the Fm-3m BaTe(100)/R-3m Ba2PCl(10-14) heterointerface was studied in ML-r2SCAN+rVV10 with HSE06 band edges, where its conduction offset (film less substrate) equals -0.2 eV.